# Surrogate-model predictions for known or invented materials

ML-r2SCAN predicts that Zr8AlGa3 (P42/mnm, No. 136) has a density of 6.51 g/cm³.

ML-r2SCAN+rVV10 predicts that C3H6BiY2NS2 (C2/c, No. 15) has an estimated gap slope with log volume of 2.45 eV.

ML-r2SCAN gives Ta5Mo15P2N6 (P-31m) an interband ε2 (1.25 eV) of 39.5.

ML-r2SCAN+rVV10 and r2SCAN gives Tl6OI4 (R-3c) an electron Frohlich coupling of 1.89.

ML-r2SCAN predicts that Rb2Be2BPO5F4 (C2/c, No. 15) has a reflectance below the gap of 0.0361.

ML-r2SCAN predicts that YbPdIn4 (Cmcm, No. 63) has an elastic constant (C13) of 58 GPa.

ML-r2SCAN+rVV10 predicts that Sr5As5O14 (R-3m, No. 166) has a volume of 15.4 Å³/atom.

ML-r2SCAN+rVV10 predicts that the (001) surface plane of Cu2Ga2Te3S (C2, No. 5) has an estimated gap at face of 0.75 eV.